Machine-learning estimates, not calculations

{"formula": "Rh(111)/TaN-terminated Ta2N(−12−11) (ε-Fe2N type) stack", "xc": "surrogate r2SCAN+rVV10", "remark": "this method has passed no lab check, and failed one on pairs that react", "work of separation W_sep [J/m²]": 5.2}
{"formula": "Re(0001) on BaWO4(101) (scheelite structure)", "xc": "surrogate r2SCAN+rVV10", "remark": "this method failed a lab check: a work of adhesion's change between two substrates", "work of separation W_sep [J/m²]": 0.6}